Estimated by a model fitted to DFT

[ML-predicted HSE06] monoclinic hafnium dioxide [P2₁/c], Ba(Hf)–Sr(Hf) center: pairing energy for neutral pair from neutral constituents (positive = bound) = 1.71 eV
[estimated HSE06] 4H-silicon carbide, F(C)–Mg(Si) center: pairing energy for neutral pair from neutral constituents (positive = bound) = 5.74 eV